Surrogate-model predictions

YMg(110) (Pm-3m) on a Ni3Sn4(001) (C2/m) substrate by ML-estimated r2SCAN+rVV10 -> work per unit area to separate the interface into two free surfaces 2.5 J m-2
Hf2S(0001) (P6_3/mmc) on a Co2MnSi(111) (Fm-3m) substrate by ML-estimated r2SCAN+rVV10 -> work per unit area to separate the interface into two free surfaces 4.6 J m-2
Mo2N(100) (I4_1/amd) on a KErTe2(0001) (R-3m) substrate by ML-estimated r2SCAN+rVV10 (remark: this method failed a lab check: work of separation) -> work per unit area to separate the interface into two free surfaces 0.4 J m-2
R3c BiAlO3(11-20) on R-3c LaAlO3(10-14) by ML-estimated r2SCAN+rVV10 -> work per unit area to separate the interface into two free surfaces 3.7 J m-2
Ni3Se2(10-11) (R32) on a Ba5Ta4O15(0001) (P-3m1) substrate by ML-estimated r2SCAN+rVV10 (remark: this method failed a lab check: work of separation) -> work per unit area to separate the interface into two free surfaces 0.4 J m-2
Ta2C(0001) (P-3m1) on a Co2B(110) (I4/mcm) substrate by ML-estimated r2SCAN+rVV10 -> work per unit area to separate the interface into two free surfaces 5.5 J m-2
Ba2NF(01-12) (R-3m) on a Nd2O2Se(0001) (P-3m1) substrate by ML-estimated r2SCAN+rVV10 -> work per unit area to separate the interface into two free surfaces 0.5 J m-2
P63/mmc CaIn2P2(0001) on I4/mmm Ba2ZnN2(101) by ML-estimated r2SCAN+rVV10 -> work per unit area to separate the interface into two free surfaces 1 J m-2
AgIn5Se8(001) (P-42m) on an InGaO3(11-20) (P6_3/mmc) substrate by ML-estimated r2SCAN+rVV10 -> work per unit area to separate the interface into two free surfaces 0.6 J m-2
Ta3B2(110) (P4/mbm) on a BAsO4(100) (I-4) substrate by ML-estimated r2SCAN+rVV10 (remark: this method failed a lab check: work of separation) -> work per unit area to separate the interface into two free surfaces 4 J m-2
Bi2Ru2O7(100) (Fd-3m) on a Ni2Si(100) (Pnma) substrate by ML-estimated r2SCAN+rVV10 -> work per unit area to separate the interface into two free surfaces 2.1 J m-2
MoS2(0001) (P6_3/mmc) on a Sc2Te3(001) (Fddd) substrate by ML-estimated r2SCAN+rVV10 -> work per unit area to separate the interface into two free surfaces 0.3 J m-2
Ni(111) (Fm-3m) on a Ta5Si3(110) (I4/mcm) substrate by ML-estimated r2SCAN+rVV10 -> work per unit area to separate the interface into two free surfaces 4.5 J m-2
I4/mcm W2B(101) on Pnnm PtGe2(101) by ML-estimated r2SCAN+rVV10 -> work per unit area to separate the interface into two free surfaces 3.4 J m-2
LaRu2(100) (Fd-3m) on a SrMg(100) (Pm-3m) substrate by ML-estimated r2SCAN+rVV10 -> work per unit area to separate the interface into two free surfaces 2.4 J m-2
Pt(111) (Fm-3m) on a TbTe(100) (Fm-3m) substrate by ML-estimated r2SCAN+rVV10 -> work per unit area to separate the interface into two free surfaces 2.9 J m-2
ScTe(10-11) (P6_3/mmc) on a VTc(100) (Pm-3m) substrate by ML-estimated r2SCAN+rVV10 -> work per unit area to separate the interface into two free surfaces 3.7 J m-2
AuZn(111) (Pm-3m) on a CaPdF6(01-12) (R-3) substrate by ML-estimated r2SCAN+rVV10 (remark: this method failed a lab check: work of separation) -> work per unit area to separate the interface into two free surfaces 2.8 J m-2
Pm-3n Nb3Pt(110) on F-43m TiNiSn(110) by ML-estimated r2SCAN+rVV10 (remark: this method failed a lab check: work of separation) -> work per unit area to separate the interface into two free surfaces 3.8 J m-2
Pm-3m ErMg(110) on I41/amd Sn(101) by ML-estimated r2SCAN+rVV10 -> work per unit area to separate the interface into two free surfaces 2.1 J m-2
Pb(111) (Fm-3m) on a MgSiAs2(001) (I-42d) substrate by ML-estimated r2SCAN+rVV10 (remark: this method failed a lab check: work of separation) -> work per unit area to separate the interface into two free surfaces 0.9 J m-2
ScPO4(100) (I4_1/amd) on a K2Te(111) (Fm-3m) substrate by ML-estimated r2SCAN+rVV10 -> work per unit area to separate the interface into two free surfaces 0.3 J m-2
Pd(001) on top of MoC(10−11) by ML-estimated r2SCAN+rVV10 (remark: this method has passed no lab check, and failed one on pairs that react) -> reversible work per unit area to separate the interface into two free surfaces 4.3 J m-2
Fm-3m Cu(111) on Pm-3m TiRe(110) by ML-estimated r2SCAN+rVV10 -> work per unit area to separate the interface into two free surfaces 4.2 J m-2